Estimated by a model fitted to DFT

formula, system, functional, pair binding energy (positive if bound) for Kᵢ¹⁺ + Liᵢ¹⁻ ⇌ (Kᵢ–Liᵢ)⁰ [eV]
monoclinic HfO₂, complex of K at an interstitial site and Li at an interstitial site, estimated HSE06, 0.62